1. ZrSr$_3$F$_{10}$ (Cmcm, orthorhombic), S-on-F substitution ($\mathrm{S_{F}}$): ML-r2SCAN with HSE06 band edges (remark: further charges may be stable) donor level (+1/0) above E$_v$ 3.8 eV
2. PdCu$_3$ contact to F-terminated diamond(111): ML-r2SCAN with HSE06 band edges (remark: this method failed a lab check) electron Schottky barrier 1.0 eV